Surrogate-model predictions for materials that may not exist (not first-principles results)

When Zn₇Mg₅La₈Ge₉ (#25) is calculated with ML-DFT (r2SCAN), the volume-specific absorption cross-section σ_abs/V of a small sphere in H₂O (700–1350 nm) is 4.15 μm²/μm³. When NbSrF₇ (#11) is calculated with ML-DFT (r2SCAN), the stiffness matrix element C12 is 41 GPa.